These notes report only estimates from a machine-learned model of what the named methods would give, not calculations or measurements. Some random noise has been added.

When a single Li interstitial placed at the Ca-on-Si(111) interface (remark: an idealized interface) is treated with surrogate r2SCAN, the bulk-to-interface segregation energy is about 0.1 eV.
Turning to the Ni2Ga3/Ge(001) interface with one W atom in an interstitial position (remark: an idealized interface), the surrogate r2SCAN bulk-to-interface transfer energy (dopant energy at the best interface site minus that in the semiconductor) amounts to -2.7 eV.
For interstitial Fe in the interfacial region of SrSi (relaxed from COD 1538529)/Si(110) (remark: an idealized interface), surrogate r2SCAN gives the segregation energy (minimum dopant energy over interface sites minus its energy within the semiconductor) as about -1.84 eV.
Next is the Ti2Cu3/Si(001) interface with an extra Pd atom between lattice sites (remark: an idealized interface), where surrogate r2SCAN puts the bulk-to-interface segregation energy at about -1.5 eV.
In the case of amorphous HfO2 on Si(001) with interstitial C at the interface (remark: an idealized interface; a learned potential made the glass), the segregation energy (best interface site versus semiconductor bulk, negative values favour pile-up) from surrogate r2SCAN is -0.08 eV.
When a single C interstitial at the interface of NbS on Si(001) (remark: an idealized interface) is treated with surrogate r2SCAN, the interface segregation energy (referenced to the dopant inside the semiconductor, negative if the best interface site attracts it) is -1.55 eV.
Here the interface segregation energy (referenced to the dopant inside the semiconductor, negative if the best interface site attracts it) for Zn at a site normally held by Ge at the Ge(110) face beneath a layer of NiSi (remark: an idealized interface) is given by surrogate r2SCAN as about -0.6 eV.
We consider the amorphous Y0.9Hf0.1O1.55/SiGe3(001) interface with an extra Na atom between lattice sites (remark: an idealized interface; a learned potential made the glass), for which the surrogate r2SCAN best-site segregation energy is -3.0 eV.
